Learned estimates of DFT results.

With ML-r2SCAN meta-GGA, we obtain for K₂MgCu₄O₄ (Pnma) (remark: without LO-TO splitting) an ω_max(Γ) of 710 cm^-1. Calculations on a-HfO₂-SiO₂-La₂O₃ (40.6 mol% SiO₂ and 4.2 mol% La₂O₃, balance HfO₂) with ML-r²SCAN+rVV10 (remark: a learned potential made the glass) yield a Young modulus of 101 GPa. With ML-r²SCAN+rVV10 with HSE06 band edges, we obtain for the tetragonal MgF₂(100)/monoclinic Zn₃Mo₂O₉(102̄) interface a VBM of MgF₂ relative to Zn₃Mo₂O₉ of -3.28 eV. With ML-r²SCAN+rVV10, we obtain for the AuAl₂(111)/1L arsenene contact a work of separation without relaxation of 0.78 J/m^2. Calculations on the ScIr₂/AlSb(001) interface with ML-r2SCAN meta-GGA yield an interface energy E_int of 0.37 J/m^2. With ML-r²SCAN+rVV10 with HSE06 band edges, we obtain for the CuZn(110)/1L BiOBr contact (remark: this method failed a lab check) a Schottky barrier Φn of -0.25 eV. With ML-r2SCAN meta-GGA, we obtain for AgH₁₆C₂₂SeN₇ (P1̄) an ε∞ (r2SCAN) of 3.17. Calculations on the (110) face of Cu₂H₂₃C₂₆I₂N₇ (P4₁) with ML-r2SCAN meta-GGA yield a valence band maximum below the vacuum level of 4.74 eV. With ML-HSE06 hybrid DFT, we obtain for Al₂Sn₂S₅ (C2/m) a predicted bandgap of 1.24 eV. Calculations on amorphous Hf49La26Zr25 oxynitride with 50% N with ML-r²SCAN+rVV10 (remark: a learned potential made the glass) yield a formation energy of -2.68 eV atom⁻¹. Calculations on the columbite MgNb₂O₆(010)/cubic InP(110) interface with ML-r²SCAN+rVV10 with HSE06 band edges yield a VBM of MgNb₂O₆ relative to InP of -2.98 eV. Calculations on the (010) face of SrCa₂Ga₃ (Cmmm) with an ML model of the study of adsorption in HSE06 (starting from r²SCAN's structures) yield a HSE06 ΔE_ads(F) of -2.31 eV.